Machine-learning estimates, not calculations

With ML-estimated HSE06, we obtain for the nearest-neighbour configuration of an extra Ni atom between lattice sites and a single B atom replacing C in diamond (remark: shallow levels aren't counted) a location of ε(+1/0) above the valence band edge of 0.24 eV. Calculations on a single Y atom replacing Zr next to Cd substituting for Zr in HfZrO4 (Pc) (an ordered alloy) with ML-predicted HSE06 (remark: shallow levels aren't counted) yield a CBM-referenced depth of ε(0/-1) of 4.71 eV. With estimated HSE06, we obtain for Na on La's site next to Ta on La's site in hexagonal La2O3 (remark: shallow levels aren't counted) a +2/0 level below the conduction band minimum of 4.31 eV. With surrogate r²SCAN, we obtain for vanadium migration by the interstitial mechanism in GeO2 (P3121) (α-quartz, charge +3) a migration barrier of 1.12 eV. With ML-estimated HSE06, we obtain for Cu migration by the vacancy mechanism in ZrO2 (P21/c) (monoclinic, on Zr's site, paired with a vacancy of Zr, charge -6) a migration barrier of 2.21 eV. With estimated HSE06, we obtain for substitutional Sn on the Al site and Ca at a site normally held by Al on neighbouring sites in wurtzite AlN (P63mc) (remark: shallow levels aren't counted) a ε(+1/0) referenced to the valence band edge of 0.66 eV. With ML-HSE06 hybrid DFT, we obtain for a missing silicon atom neighboring vanadium substituting for carbon in 4H-silicon carbide an E$_{b}$ (Fermi level at the conduction band minimum, isolated defects minus complex) of 4.1 eV. With surrogate r2SCAN, we obtain for the -1 state of Zn-site B with an adjacent Zn vacancy in wurtzite ZnO a migration energy of 2 eV. Calculations on La(i) carrying total charge +3 in SnO (P4/nmm) (tetragonal) with surrogate r2SCAN yield a migration barrier of 1.07 eV. Calculations on an interstitial F atom immediately neighbouring interstitial Ni in silicon with ML-predicted HSE06 yield a fixed-charge binding energy (q = -1) of 0.36 eV. With estimated HSE06, we obtain for the Ge_Cd substitutional defect with Ti at a site normally held by Cd as its nearest neighbour in sphalerite-type CdTe (remark: shallow levels aren't counted) a transition level above valence band (+4/+3) of 0.25 eV. With ML-predicted HSE06, we obtain for the Be_i-C_i complex in rutile SnO2 a binding energy (positive if they attract) (Be_i(+2) + C_i(0) + e⁻ → Be_i–C_i(+1)) of 1.4 eV. With ML-predicted HSE06, we obtain for the Mn-on-Al substitution and a single Cl atom replacing O on neighbouring sites in alpha-Al2O3 (R-3c) a binding energy (positive if they attract) (Cl_O(+1) + Mn_Al(+2) → Cl_O–Mn_Al(+3)) of -0.48 eV. Calculations on Ti on Ca's site next to interstitial Cu in α-CaF2 with ML-predicted HSE06 yield a complex binding energy with E_F at the conduction band's bottom of 0.6 eV. With estimated HSE06, we obtain for P occupying one Si site paired with an extra K atom between lattice sites at nearest-neighbour distance in alpha-quartz SiO2 a binding energy of the complex formed via P_Si(-1) + K_i(-1) → P_Si–K_i(-2) of 0.51 eV. With ML-estimated HSE06, we obtain for a Be-on-In substitution neighboring an interstitial vanadium atom in CuAu-type In0.5Ga0.5As (compositionally ordered alloy) an E_bind (positive = bound) for Be_In^- + vanadium_i^3+ → (Be_In–vanadium_i)^2+ of 1.21 eV. Calculations on a single Zn atom replacing Ga adjacent to one Lu atom in place of a host Ga atom in zinc-blende GaSb (F-43m) with ML-predicted HSE06 yield a binding energy with pair and constituents neutral of 0.06 eV. With ML-predicted HSE06, we obtain for the nearest-neighbour pair of Se occupying one O site and interstitial F in bixbyite In2O3 an energy lowering upon pairing, Se_O(+4) + F_i(-1) → Se_O–F_i(+3) of 1.8 eV. Calculations on N_i in charge state -1 in zinc-blende GaP with ML-predicted HSE06 yield an activation energy for migration of 1.6 eV. Calculations on a complex of the Cr interstitial and the Sc-on-Cu substitution at nearest-neighbour separation in cuprite Cu2O with ML-estimated HSE06 (remark: shallow levels aren't counted) yield a transition level above valence band (+2/+1) of 1.05 eV. Calculations on the Br-on-O substitution and substitutional Mg on the Hf site on neighbouring sites in HfO2 (Pca21) with ML-HSE06 (remark: shallow levels aren't counted) yield a +1/-1 thermodynamic level below the CBM of 4.67 eV. With estimated r2SCAN, we obtain for Lu_Zn bound to a nearest-neighbour Zn vacancy, q = -1 in zinc-blende ZnTe a migration energy of 1.47 eV. With ML-r2SCAN, we obtain for Br hopping via vacancies in Ti (P63/mmc) (hcp, on Ti's site, paired with a vacancy of Ti) a migration barrier of 0.92 eV. Calculations on the nearest-neighbour pair of Nb occupying one In site and interstitial Cl in zinc-blende InP with estimated HSE06 yield a binding energy (positive if they attract) (Fermi level at the conduction band's bottom) of 0.67 eV. With surrogate HSE06, we obtain for a complex of K at a Ga site and Lu replacing a Ga atom in InGaZnO4 (P2/m) (an ordered alloy) a pair binding energy (K_Ga(+1) + Lu_Ga(0) → K_Ga–Lu_Ga(+1)) of 0.27 eV. Calculations on Ge_i^+2 in LiTaO3 (R3c) (rhombohedral) with ML-HSE06 yield an energy barrier for diffusion (excluding formation) of 1.56 eV. With ML-estimated HSE06, we obtain for As at a site normally held by B adjacent to the Sn_B substitutional defect in h-BN (P63/mmc) (remark: shallow levels aren't counted) a 0/-1 ionization level above the VBM of 3.6 eV. Calculations on a nearest-neighbor pair of substitutional Si on the Hf sublattice and In at a Hf site in hafnon, HfSiO4 with surrogate HSE06 (remark: shallow levels aren't counted) yield a transition level above valence band (-2/-3) of 5.71 eV. With ML-HSE06, we obtain for a complex of aluminum in place of one strontium atom and an extra, interstitial carbon atom in tetragonal SrTiO3 (I4/mcm) (remark: shallow levels aren't counted) a depth of the +3/+2 level below the CBM of 0.86 eV. Calculations on the 1NN complex of substitutional Sn on the Mg site with the C-on-Mg substitution in MgO (Fm-3m) with ML-predicted HSE06 yield a binding energy of the pair in charge state -2 of 2.74 eV. Calculations on the Zn_Ga substitutional defect as a nearest neighbour of substitutional As on the O site in β-Ga2O3 with surrogate HSE06 yield a binding energy for As_O(+3) + Zn_Ga(-1) → As_O–Zn_Ga(+2) of 1.85 eV. With ML-estimated HSE06, we obtain for the first-neighbour pair formed by an extra Cr atom between lattice sites and the Li-on-Ga substitution in wurtzite GaN a pair binding energy at total charge +1 of 3.63 eV.